Estimated by a model fitted to DFT

| formula | method | remark | result |
|---|---|---|---|
| P4/mbm Mo3B2(110) on P4/mmm FePt(101) | ML-r²SCAN+rVV10 | - | work of interfacial separation 4.81 J/m2 |
| orthorhombic PtGe (001) on monoclinic Nb6C5 (11-1) | ML-r²SCAN+rVV10 | - | work of interfacial separation 3.07 J/m2 |
| tetragonal Gd2BiO2 (103) on monoclinic Zn2V2O7 (110) | ML-r²SCAN+rVV10 | this method failed a lab check: work of separation | work of interfacial separation 1.56 J/m2 |
| Pb (111)/LiF (110) interface | ML-r²SCAN+rVV10 | this method failed a lab check: a work of adhesion's change between two substrates | work of separation (WoS) 0.31 J/m2 |
| P6/mmm LaZn5(10-10) on Cmcm NiB(010) | ML-r²SCAN+rVV10 | - | work of interfacial separation 2.85 J/m2 |
| monoclinic Pd7Se2 (100) on hexagonal AlB2 (0001) | ML-r²SCAN+rVV10 | - | work of interfacial separation 3.95 J/m2 |
| orthorhombic CoB (001) on hexagonal Ru (10-10) | ML-r²SCAN+rVV10 | - | work of interfacial separation 5.05 J/m2 |
| cubic Ni3Si (110) on cubic HgPo (110) | ML-r²SCAN+rVV10 | - | work of interfacial separation 2.74 J/m2 |
| Pt (111)/Ta-terminated Ta2N (0001) interface | ML-r²SCAN+rVV10 | this method has passed no lab check, and failed one on pairs that react | work of separation (WoS) 6.47 J/m2 |
| tetragonal CrO2 (101) on TiO2 (100) (P4_2/mnm) | ML-r²SCAN+rVV10 | this method failed a lab check: work of separation | work of interfacial separation 0.48 J/m2 |
| cubic ZrRh3 (100) on cubic Pt (111) | ML-r²SCAN+rVV10 | - | work of interfacial separation 4.99 J/m2 |
| Pm-3m ScPt(110) on Immm Ti3B4(001) | ML-r²SCAN+rVV10 | - | work of interfacial separation 2.78 J/m2 |